ML estimates for real and hypothetical materials.

Crystal & Symmetry & Functional & Conduction-band effective mass [m₀] \\
\hline
C$_8$H$_{14}$O$_{10}$ & P2$_1$/c & ML-r2SCAN+rVV10 & 6.2 \\
AgInSiS$_3$ & Cmcm & ML-r2SCAN+rVV10 & 0.47 \\
Mg$_7$Zn$_3$Pb$_4$Se$_9$S$_5$ & Cc & ML-DFT (r2SCAN) & 0.52 \\
Ca$_2$S$_2$O$_4$(SeO$_3$)$_3$ & P2$_1$/c & ML-DFT (r2SCAN) & 5.1 \\
SrBi$_2$PbI$_2$O$_4$ & Cm & ML-DFT (r2SCAN) & 0.38 \\
Rb$_2$OsF$_2$Cl$_4$ & Fmmm & ML-r2SCAN+rVV10 & 20.3 \\
Bi$_2$TeSe$_2$ & Immm & ML-r2SCAN+rVV10 & 0.143 \\
NaCuF$_2$ & R$\bar{3}$m & ML-r2SCAN+U & 0.74 \\
CaMgGeS4 & Fdd2 & ML-r2SCAN+rVV10 & 0.99 \\
Rb$_2$MgHgF$_6$ & Fm$\bar{3}$m & ML-DFT (r2SCAN) & 0.64 \\
PdAsS & Pbcn & ML-r2SCAN+rVV10 & 0.67 \\
Sc2SbAsO6 & P21/m & ML-DFT (r2SCAN) & 1.10 \\
MoTcBr$_7$ & P2$_1$/m & ML-r2SCAN+rVV10 & 6.1 \\
BaLi$_{12}$Ge$_3$O$_{13}$ & Pnma & ML-DFT (r2SCAN) & 0.55 \\
ZnPa$_2$MoO$_8$ & I$\bar{4}$m2 & ML-r2SCAN+U & 4.3 \\
Cs$_3$AgOs$_2$O$_8$ & P$\bar{3}$m1 & ML-DFT (r2SCAN) & 9.3 \\
Cs$_2$LiCaAg$_4$Cl$_9$ & P$\bar{1}$ & ML-DFT (r2SCAN) & 0.47 \\
In$_6$Sb$_4$WO$_{18}$ & Pmn2$_1$ & ML-DFT (r2SCAN) & 0.83 \\
MoO$_2$(SeO$_3$) & Cc & ML-DFT (r2SCAN) & 2.28 \\
KNaCrO$_4$ & P3m1 & ML-DFT (r2SCAN) & 8.5 \\
Li6CuB4O10 & P-1 & ML-DFT (r2SCAN) & 29 \\
Zn$_4$GeSe$_6$ & Cc & ML-r2SCAN+rVV10 & 0.168 \\
SiS$_2$F$_{12}$ & P$\bar{3}$ & ML-r2SCAN+rVV10 & 4.9 \\
(NH$_4$)$_2$TiF$_4$·2H$_2$O & C2/c & ML-r2SCAN+rVV10 & 27.7 \\